crystal; theory; remark; valence offset (film less substrate) [eV]
Ba₃Nb₂O₈(011̄2) on InAs(110); ML-r2SCAN+rVV10 with HSE06 band edges; -; -3.1
ilmenite-type CaSnO₃(0001) on ThO₂(110); ML-r2SCAN+rVV10 with HSE06 band edges; -; -0.9
InGaP₂(100) [zincblende (110)] on cubic ZnS(110); ML-r2SCAN+rVV10 with HSE06 band edges; -; 1.1
CaSe(100) on Ba₂ZnSb₂(110); ML-r2SCAN+rVV10 with HSE06 band edges; -; -2.1
Ba₂ZnSb₂(110) on GaAs(111)B; ML-r2SCAN+rVV10 with HSE06 band edges; -; 0.1
CaPtO₃(010) on BeF₂(101̄1); ML-r2SCAN+rVV10 with HSE06 band edges; -; 5.0
F-43m ErNiSb(110) on I41/a AgTcO4(001); ML-r2SCAN+rVV10 with HSE06 band edges; 4f levels left out; 2.3
Fd-3m Co3O4(110) on Pnma LaFeO3(100); ML-r2SCAN+rVV10 with HSE06 band edges; -; 0.5